ML estimates for real and hypothetical materials (not first-principles results):

ML-HSE06 with spin–orbit coupling gives the InxGa1−xSb (x = 0.4375)/InAs1−xPx (x = 0.3125) interface, (001) orientation, at the in-plane lattice constant of GaSb (remark: this method failed a lab check) a valence band lineup (In0.4375Ga0.5625Sb measured from InAs0.6875P0.3125) of 0.8 eV.
ML-HSE06 with spin–orbit coupling gives In0.3125Ga0.6875As0.75Sb0.25/InAs0.25P0.75 on InP(001) (remark: this method failed a lab check) a valence band lineup (In0.3125Ga0.6875As0.75Sb0.25 measured from InAs0.25P0.75) of 0.5 eV.
ML-HSE06 with spin–orbit coupling gives the InxGa1−xSb (x = 0.25)/AlAs1−xSbx (x = 0.5625) interface, (001) orientation, at the in-plane lattice constant of InP (remark: this method failed a lab check) a valence band lineup (In0.25Ga0.75Sb measured from AlAs0.4375Sb0.5625) of 1.0 eV.
ML-HSE06 with spin–orbit coupling predicts that the GaAs1−xSbx (x = 0.75)/InxGa1−xP (x = 0.6875) interface, (001) orientation, at the in-plane lattice constant of InP (remark: this method failed a lab check) has a valence band lineup (GaAs0.25Sb0.75 measured from In0.6875Ga0.3125P) of 0.9 eV.